compound, space group, case, functional, remark, result
Si0.75Sc0.25O1.184N0.461 glass, -, -, ML-r2SCAN, a learned potential made the glass, formation energy -2.50 eV/atom
Bi, R-3m, dilute Mn impurity, ML-r2SCAN+rVV10, -, heat of solution from its element 1.04 eV
Bi2S3, C2/m, "vacancy-mediated sulfur self-diffusion, ion charge: -2, path: the easiest", ML-HSE06 on a learned potential's paths, -, migration barrier 0.91 eV
30.2ZrO2·30.2TiO2·27.9HfO2·11.7Y2O3 glass, -, -, ML-r2SCAN+rVV10, a learned potential made the glass, density 6.11 g/cm³
NaCuZrSe3, Cmcm, "substitutional magnesium impurity at the copper site, in the growth that favours it most", ML-r2SCAN with HSE06 band edges, further charges may be stable, formation energy with Fermi level in mid gap 0.71 eV
YNi2Pt4Au2, Pmmn, -, ML-r2SCAN, -, predicted band gap 0.00 eV
Li2AcBe4SiP3, P-1, -, ML-r2SCANh, -, electronic permittivity 10.4
β-Al1.25Ga0.75O3/β-In0.25Ga1.75O3 on β-Al1.5Ga0.5O3(001), -, -, an ML model of a dielectric-dependent hybrid + SOC, this method failed a lab check, electron barrier from the first layer into the second -1.49 eV
50.3BaO·38HfO2·11.7Ga2O3 glass, -, -, ML-r2SCAN+rVV10, a learned potential made the glass, density 6.42 g/cm³
Li4GeO4, Cmcm, "substitutional nitrogen impurity at the oxygen site, in the growth that favours it most", ML-r2SCAN with HSE06 band edges, further charges may be stable, formation energy with Fermi level in mid gap 2.57 eV
"AuZn/Si(110), with Cl segregated at the interface", -, -, ML-r2SCAN, -, interface energy 0.54 J/m²
31.6In2O3·50SnO2·18.4GeO2 glass, -, -, ML-r2SCAN+rVV10, a learned potential made the glass, Young's modulus 111 GPa
K4VAs3C6N3, P-1, -, ML-r2SCAN, -, mean lattice thermal conductivity with one isotope of each element at 300 K by the Boltzmann equation in r2SCAN 0.88 W/(m K)
"ZrS2(0001)/SrP(10-10) heterojunction, lattice match 2", -, -, ML-r2SCAN+rVV10 with HSE06 band edges, -, valence offset (film less substrate) -1.00 eV
Mo(110) on TaN(001) (rock salt structure), -, -, ML-r2SCAN+rVV10, this method failed a lab check, work of separation 3.81 J/m²
Ba4SrOsO6, P31m, (11-20) surface, ML-r2SCAN, -, surface energy 0.58 J/m2